Estimated by a model fitted to DFT

When orthorhombic TlF (001) covered by cubic HoTl (111) is calculated with ML-r²SCAN+rVV10 (remark: this method failed a lab check: work of separation), the ideal work of separation (W_sep) is 1.72 J m⁻².

We ran ML-r²SCAN+rVV10 on cubic LaRu2 (110) covered by bcc W (110) and found that its ideal work of separation (W_sep) is 4.91 J m⁻².